- In0.0625Al0.1875Ga0.75As/In0.5Al0.5P on Ge(110): ML-HSE06 + SOC (remark: this method failed a lab check) CBO (In$_{0.5}$Al$_{0.5}$P − In$_{0.0625}$Al$_{0.1875}$Ga$_{0.75}$As) 0.0 eV
- In0.1875Al0.8125As0.4375P0.5625/In0.1875Al0.3125Ga0.5P on Ge(110): ML-HSE06 + SOC (remark: this method failed a lab check) CBO (In$_{0.1875}$Al$_{0.3125}$Ga$_{0.5}$P − In$_{0.1875}$Al$_{0.8125}$As$_{0.4375}$P$_{0.5625}$) 0.1 eV
- interface of Ge with GaP$_{0.25}$As$_{0.75}$ grown on GaAs(001): ML-HSE06 + SOC (remark: this method failed a lab check) CBO (GaAs$_{0.75}$P$_{0.25}$ − Ge) 0.1 eV
- In0.125Al0.8125Ga0.0625N/GaN on Al0.6875Ga0.3125N(10−10): ML-HSE06 + SOC (remark: this method failed a lab check) CBO (GaN − In$_{0.125}$Al$_{0.8125}$Ga$_{0.0625}$N) -0.4 eV
- AlAs0.8125Sb0.1875/Hg0.125Zn0.125Mg0.75S on AlAs0.1875Sb0.8125(001): ML-HSE06 + SOC (remark: this method failed a lab check) CBO (Hg$_{0.125}$Zn$_{0.125}$Mg$_{0.75}$S − AlAs$_{0.8125}$Sb$_{0.1875}$) -0.2 eV
- interface of Ga$_{0.875}$Al$_{0.125}$As with Al$_{0.125}$In$_{0.875}$As grown on InP(001): ML-HSE06 + SOC (remark: this method failed a lab check) CBO (In$_{0.875}$Al$_{0.125}$As − Al$_{0.125}$Ga$_{0.875}$As) -0.3 eV
- In0.25Ga0.75As0.6875Sb0.3125/GaP on InP(001): ML-HSE06 + SOC (remark: this method failed a lab check) CBO (GaP − In$_{0.25}$Ga$_{0.75}$As$_{0.6875}$Sb$_{0.3125}$) 0.1 eV
- interface of Ga$_{0.5625}$In$_{0.4375}$As with GaP$_{0.5625}$As$_{0.4375}$ grown on GaAs$_{0.75}$P$_{0.25}$(001): ML-HSE06 + SOC (remark: this method failed a lab check) CBO (GaAs$_{0.4375}$P$_{0.5625}$ − In$_{0.4375}$Ga$_{0.5625}$As) 0.6 eV
- interface of Al$_{0.4375}$In$_{0.5625}$P with Ge$_{0.875}$Si$_{0.125}$ grown on In$_{0.4375}$Al$_{0.5625}$P(001): ML-HSE06 + SOC (remark: this method failed a lab check) CBO (Si$_{0.125}$Ge$_{0.875}$ − In$_{0.5625}$Al$_{0.4375}$P) -0.1 eV
- interface of MgS$_{0.5}$Se$_{0.4375}$Te$_{0.0625}$ with Al$_{0.9375}$Ga$_{0.0625}$As$_{0.625}$P$_{0.375}$ grown on InP(001): ML-HSE06 + SOC (remark: this method failed a lab check) CBO (Al$_{0.9375}$Ga$_{0.0625}$As$_{0.625}$P$_{0.375}$ − MgS$_{0.5}$Se$_{0.4375}$Te$_{0.0625}$) -0.5 eV
- interface of In$_{0.25}$Al$_{0.75}$As$_{0.1875}$P$_{0.8125}$ with In$_{0.4375}$Al$_{0.5625}$As$_{0.875}$Sb$_{0.125}$ grown on AlAs(001): ML-HSE06 + SOC (remark: this method failed a lab check) CBO (In$_{0.4375}$Al$_{0.5625}$As$_{0.875}$Sb$_{0.125}$ − In$_{0.25}$Al$_{0.75}$As$_{0.1875}$P$_{0.8125}$) 0.1 eV
- interface of GaP with Ga$_{0.0625}$Al$_{0.9375}$P grown on GaP$_{0.5}$Sb$_{0.5}$(001): ML-HSE06 + SOC (remark: this method failed a lab check) CBO (Al$_{0.9375}$Ga$_{0.0625}$P − GaP) -0.2 eV
- interface of Al$_{0.625}$In$_{0.375}$N with Ga$_{0.5625}$Al$_{0.4375}$N grown on Al$_{0.1875}$Ga$_{0.8125}$N(0001): ML-HSE06 + SOC (remark: this method failed a lab check) CBO (Al$_{0.4375}$Ga$_{0.5625}$N − In$_{0.375}$Al$_{0.625}$N) 1.0 eV
- interface of Ge$_{0.40625}$Si$_{0.59375}$ with Ge$_{0.25}$Si$_{0.75}$ grown on InP(001): ML-HSE06 + SOC (remark: this method failed a lab check) CBO (Si$_{0.75}$Ge$_{0.25}$ − Si$_{0.59375}$Ge$_{0.40625}$) -0.1 eV
- interface of Al$_{0.4375}$Ga$_{0.5625}$As$_{0.0625}$Sb$_{0.9375}$ with In$_{0.6875}$Al$_{0.3125}$As$_{0.875}$Sb$_{0.125}$ grown on In$_{0.25}$Al$_{0.75}$Sb(001): ML-HSE06 + SOC (remark: this method failed a lab check) CBO (In$_{0.6875}$Al$_{0.3125}$As$_{0.875}$Sb$_{0.125}$ − Al$_{0.4375}$Ga$_{0.5625}$As$_{0.0625}$Sb$_{0.9375}$) -0.8 eV
- interface of GaSb$_{0.5625}$As$_{0.4375}$ with In$_{0.4375}$Al$_{0.5625}$As$_{0.875}$Sb$_{0.125}$ grown on InP(001): ML-HSE06 + SOC (remark: this method failed a lab check) CBO (In$_{0.4375}$Al$_{0.5625}$As$_{0.875}$Sb$_{0.125}$ − GaAs$_{0.4375}$Sb$_{0.5625}$) 0.1 eV
- interface of AlAs with Sn$_{0.03125}$Ge$_{0.96875}$ grown on AlAs$_{0.9375}$P$_{0.0625}$(001): ML-HSE06 + SOC (remark: this method failed a lab check) CBO (Ge$_{0.96875}$Sn$_{0.03125}$ − AlAs) 0.0 eV
- interface of GaSb with In$_{0.25}$Al$_{0.75}$As$_{0.125}$Sb$_{0.875}$ grown on GaSb(001): ML-HSE06 + SOC (remark: this method failed a lab check) CBO (In$_{0.25}$Al$_{0.75}$As$_{0.125}$Sb$_{0.875}$ − GaSb) 0.5 eV
- interface of AlP$_{0.375}$As$_{0.625}$ with In$_{0.3125}$Al$_{0.1875}$Ga$_{0.5}$As grown on GaP$_{0.5}$Sb$_{0.5}$(001): ML-HSE06 + SOC (remark: this method failed a lab check) CBO (In$_{0.3125}$Al$_{0.1875}$Ga$_{0.5}$As − AlAs$_{0.625}$P$_{0.375}$) -0.1 eV
- AlAs0.6875P0.3125/AlAs0.875P0.125 on AlP(001): ML-HSE06 + SOC (remark: this method failed a lab check) CBO (AlAs$_{0.875}$P$_{0.125}$ − AlAs$_{0.6875}$P$_{0.3125}$) 0.0 eV
- In0.0625Al0.9375As0.4375Sb0.5625/InAs0.375P0.625 on InP(001): ML-HSE06 + SOC (remark: this method failed a lab check) CBO (InAs$_{0.375}$P$_{0.625}$ − In$_{0.0625}$Al$_{0.9375}$As$_{0.4375}$Sb$_{0.5625}$) -0.8 eV
- interface of Cd$_{0.625}$Zn$_{0.375}$Se with Ga$_{0.375}$In$_{0.625}$As grown on In$_{0.0625}$Al$_{0.9375}$As(001): ML-HSE06 + SOC (remark: this method failed a lab check) CBO (In$_{0.625}$Ga$_{0.375}$As − Zn$_{0.375}$Cd$_{0.625}$Se) -0.1 eV
- interface of In$_{0.25}$Ga$_{0.75}$P$_{0.9375}$Sb$_{0.0625}$ with Ge grown on Si$_{0.6875}$Ge$_{0.3125}$(001): ML-HSE06 + SOC (remark: this method failed a lab check) CBO (Ge − In$_{0.25}$Ga$_{0.75}$P$_{0.9375}$Sb$_{0.0625}$) -0.1 eV
- interface of ZnO with Ga$_{0.875}$Al$_{0.125}$N grown on GaN(0001): ML-HSE06 + SOC (remark: this method failed a lab check) CBO (Al$_{0.125}$Ga$_{0.875}$N − ZnO) 0.5 eV